Surrogate-model predictions

Ni3S2(10-11) [R32]/MnAs(10-10) [P63/mmc] stack
functional: ML-r²SCAN+rVV10
separation work: 1 J/m²

ZnWO4(010) with a Sr(111) overlayer
functional: ML-r²SCAN+rVV10
remark: this method failed a lab check: a work of adhesion's change between two substrates
ideal work of separation (W_sep): 1.6 J/m²

YH2(111) [Fm-3m]/Co(10-10) [P63/mmc] stack
functional: ML-r²SCAN+rVV10
separation work: 2.5 J/m²

TiSi(110) [Pnma]/CaPtO3(110) [Cmcm] stack
functional: ML-r²SCAN+rVV10
remark: this method failed a lab check: work of separation
separation work: 4.6 J/m²

P63/mmc Sr(0001) on Immm K2PtS2(001)
functional: ML-r²SCAN+rVV10
remark: this method failed a lab check: work of separation
separation work: 0.5 J/m²

V3Ge(110) [Pm-3n]/LiBr(110) [Fm-3m] stack
functional: ML-r²SCAN+rVV10
remark: this method failed a lab check: work of separation
separation work: 0.9 J/m²

Pm-3m ThTe(111) on Pm-3m LaAlO3(110)
functional: ML-r²SCAN+rVV10
remark: this method failed a lab check: work of separation
separation work: 1.8 J/m²

TiSi(110) with a CuZn(110) overlayer
functional: ML-r²SCAN+rVV10
remark: this method has passed no lab check, and failed one on pairs that react
ideal work of separation (W_sep): 2.5 J/m²